Rough figures, taken from calculations and perturbed at random

We ran approximate HSE06 hybrid DFT on the germanium-carbon pair (Ge$_{Si}$–C$_{i}$) in diamond cubic elemental silicon (space group Fd-3m, #227) and found that its E$_{bind}$ for Ge$_{Si}^{0}$ + C$_{i}^{-1}$ → (Ge$_{Si}$-C$_{i}$)$^{-1}$ (positive means attraction) is -0.26 eV. When the nitrogen-zinc pair (N$_{O}$–Zn$_{i}$) in B4 zinc monoxide is calculated with approximate HSE06 hybrid DFT, the E$_{bind}$ for neutral defects (positive means attraction) is 3.07 eV. We ran approximate HSE06 hybrid DFT on the carbon-fluorine pair (C$_{O}$–F$_{O}$) in monoclinic hafnium dioxide (remark: C_O–F_O(+7) has rearranged away from the named sites; C_O–F_O(+7) may not be converged; the host may rearrange around C_O(+6); C_O(+6) may not be converged) and found that its E$_{bind}$ for Fermi level at the host's own trapped hole's level (positive means attraction) is -0.95 eV. We ran approximate HSE06 hybrid DFT on the carbon-oxygen pair (C$_{Si}$–O$_{i}$) in 4H-carborundum (remark: C_Si–O_i can rearrange into a lower defect) and found that its E$_{bind}$ for C$_{Si}^{0}$ + O$_{i}^{0}$ → (C$_{Si}$-O$_{i}$)$^{0}$ (positive means attraction) is 1.16 eV.